At the ML-r2SCAN meta-GGA level, TaMoRuPt (Pm) shows a plasma frequency of 5.18 eV.